ML estimates for real and hypothetical materials.

- Sr2MgSb2 (space group Ibam, No. 72): ML-r2SCAN+rVV10 κ_min 0.428 W/(m K)
- C14H8N6Ni2 (space group C2/c, No. 15): ML-r2SCAN+rVV10 κ_min 1.10 W/(m K)